Surrogate-model predictions:

ML-r²SCAN+rVV10 shifted to the HSE06 gap predicts that Be₈Zn₂Si₆Te₁₉Se₃ (R3̄m) has a birefringence value (Δn) at λ = 589 nm of 0.21.
ML-r²SCAN shifted to the HSE06 gap gives Cs2ScCrS4 (P2/m) a birefringence value (Δn) at λ = 589 nm of 0.3.
ML-r²SCAN+rVV10 shifted to the HSE06 gap gives KNaAg4V2O8 (P-1) a birefringence value (Δn) at λ = 589 nm of 0.07.
ML-r²SCAN shifted to the HSE06 gap predicts that Pr₂(Cl₂O₆)(ClO₃)₄ (P2₁/c) has a birefringence value (Δn) at λ = 589 nm of 0.08.
ML-r²SCAN+rVV10 shifted to the HSE06 gap predicts that K₃Fe₃Bi₂Te₉ (P321) has a birefringence value (Δn) at λ = 589 nm of 0.7.
ML-r²SCAN shifted to the HSE06 gap predicts that K₂SiH₂F₄ (I4̄2m) has a birefringence value (Δn) at λ = 589 nm of 0.016.
ML-r²SCAN shifted to the HSE06 gap predicts that Ba3Lu2In2O9 (R32) has a birefringence value (Δn) at λ = 589 nm of 0.04.
ML-r²SCAN shifted to the HSE06 gap gives SrZnSiO₄ (Cmcm) a birefringence value (Δn) at λ = 589 nm of 0.04.